Approximate values from a learned model for real and hypothetical materials

We ran ML-DFT-HSE06 on a (101) slab of orthorhombic LaAsSe (#62) (from the bulk band edges) and found that its E_vac − E_VBM is 4.18 eV.

We ran ML-DFT-PBEsol on Sr2YbGe4O8Te (Pm) and found that its estimated bandgap is 0.00 eV.

We ran ML-r2SCAN+rVV10 with HSE06 band edges on Hf vacancy in NiHfSnS3 (Cmcm) (in the growth that favours it most) (remark: further charges may be stable) and found that its formation energy with the Fermi level at midgap is 1.75 eV.

We ran ML-DFT-PBEsol on orthorhombic Ni₆NbZr (#25) and found that its resistivity ρ at 300 K is 24.5 μΩ cm.